Properties predicted by machine learning (not calculations):

| compound | space group | system | method | remark | result |
|---|---|---|---|---|---|
| CaO8Sb2Ti(100) | Cmmm | - | ML-r²SCAN | - | ionisation energy 7.46 eV |
| NdMg2 (110)/ZnF2 (110) contact | - | - | ML-r2SCAN+rVV10 with HSE06 band edges | this method failed a lab check; 4f levels left out | ΦBn 0.56 eV |
| Cm AlGa3N4(010) [wurtzite (11-20)] on Fm-3m Cu(110), fit 4 | - | - | ML-r2SCAN+rVV10 | this method failed a lab check | ideal work of separation 2.02 J/m² |
| YAu on CdZnTe2(001) | - | - | ML-r²SCAN | - | energy per unit interface area -0.44 J/m² |
| Pt3Ag in contact with a-ZrO2 | - | - | ML-r²SCAN | a learned potential made the glass | rigid work of separation 1.21 J/m² |
| glassy zirconium tantalum lanthanum oxide (Zr0.53Ta0.36La0.11O2.125) | - | - | ML-r²SCAN | a learned potential made the glass | zero-frequency dielectric constant 22.2 |
| LaO3Sb(01-12) | R3c | - | ML-r²SCAN | - | surface formation energy 0.46 J/m² |
| monolayer ZrS3 supported on NiTe2 | - | - | ML-r2SCAN+rVV10 with HSE06 band edges | this method failed a lab check | ΦBn 0.19 eV |
| CdCu2S3SeSn | P1 | S vacancy (VS), at the allowed chemical potentials that minimize its formation energy | ML-r2SCAN with HSE06 band edges | further charges may be stable | energy of defect formation with the Fermi level at the gap centre 1.07 eV |
| Cl4SeSm2 | C2/c | neutral Cl vacancy (VCl), Cl-rich conditions | ML-r²SCAN | - | E_form 4.42 eV |
| RbSbSe2(015) | Pnma | - | ML-r2SCAN+rVV10 | - | ionisation energy 4.54 eV |
| ZrN (100)/NdSF (001) contact | - | - | ML-r2SCAN+rVV10 with HSE06 band edges | this method failed a lab check; 4f levels left out | ΦBn -0.33 eV |